Estimates for ideal, clean interfaces

Crystal & Method & Remark & Work of separation [J/m²] \\
\hline
hexagonal Pt2Si3(10-10) on top of tetragonal PbTiO3(100) & surrogate r2SCAN+rVV10 & this method failed a lab check: work of separation & 1.25 \\
hexagonal Ta5N6(10-10) on top of cubic SrO(100) & surrogate r2SCAN+rVV10 & this method failed a lab check: work of separation & 2.91 \\
cubic TmAu(110) on top of hexagonal Na3As(10-10) & surrogate r2SCAN+rVV10 & this method failed a lab check: work of separation & 0.86 \\
cubic NiMnSb(110) on top of orthorhombic Pd2B(101) & surrogate r2SCAN+rVV10 & - & 2.48 \\
cubic ScSe(100) on top of cubic Si(100) & surrogate r2SCAN+rVV10 & this method failed a lab check: work of separation & 2.08 \\
post-perovskite CaPtO3(011) on top of orthorhombic Ba3P4(110) & surrogate r2SCAN+rVV10 & - & 2.22 \\
Sb(0001) on CaWO4(001) (scheelite structure) & surrogate r2SCAN+rVV10 & this method failed a lab check: a work of adhesion's change between two substrates & 0.27 \\
tetragonal CsN3(110) on top of TiO2(100) [P4_2/mnm] & surrogate r2SCAN+rVV10 & - & 0.14 \\
tetragonal TaRu(110) on top of scheelite HfGeO4(112) & surrogate r2SCAN+rVV10 & this method failed a lab check: work of separation & 3.06 \\
cubic YIr2(110) on top of tetragonal Mo2B(101) & surrogate r2SCAN+rVV10 & - & 5.75 \\
monoclinic Nb2Se(001) on top of MgCu2-type YNi2(110) & surrogate r2SCAN+rVV10 & - & 2.48 \\
face-centered cubic Au(111) on top of monoclinic In2Ge2O7(010) & surrogate r2SCAN+rVV10 & this method failed a lab check: work of separation & 1.01 \\